* tetragonal Ca2Mg11Pd8Pt2 in P4/mmm, #123: ML-r2SCAN plasma frequency 5.02 eV
* cubic Bi3Y4 in I-43d, #220: ML-r²SCAN+rVV10 plasma frequency 1.52 eV
* Sc2Mn4Si5 in P-1: ML-r2SCAN plasma frequency 1.36 eV
* monoclinic Ag5Ga2Mg4 in C2/m, #12: ML-r2SCAN plasma frequency 5.90 eV
* triclinic Al2Ga2InMg9Sn in P-1, #2: ML-r2SCAN plasma frequency 5.04 eV
* TaB in P63/mmc: ML-r²SCAN+rVV10, from the Fermi surface mean plasma frequency 4.26 eV
* monoclinic In3RhSc6 in P2_1/m, #11: ML-r2SCAN plasma frequency 1.61 eV
* orthorhombic In2La in Imma, #74: ML-r2SCAN plasma frequency 3.12 eV
* orthorhombic O6Ru2Zn in Cmmm, #65: ML-r²SCAN+U plasma frequency 1.10 eV
* BaRh3Ge2 in Imma: ML-r2SCAN plasma frequency 3.64 eV
* hexagonal CeN4Nd7 in P-62m, #189: ML-r2SCAN plasma energy in r2SCAN 1.95 eV
* cubic HgRh3 in Pm-3m, #221: ML-r²SCAN, from the Fermi surface mean plasma frequency 6.10 eV
* TaPdZn4 in C2/m: ML-r2SCAN plasma frequency 4.74 eV
* monoclinic Co3Mn4N3Zr2 in C2/c, #15: ML-r2SCAN plasma frequency 1.48 eV
* Pr3Ti3Mo2Os3Se in I-4: ML-r2SCAN plasma frequency 2.16 eV
* cubic NSc3Zn3 in Fd-3m, #227: ML-r²SCAN, from the Fermi surface mean plasma frequency 1.70 eV